Crystal, Symmetry, Theory, Result
SrLaInCo, No. 63, ML-DFT (r2SCAN), shear modulus μ 16.8 GPa
RaZr2Ti4O13, No. 12, ML-r2SCANh, high-frequency dielectric constant ε_∞ 4.45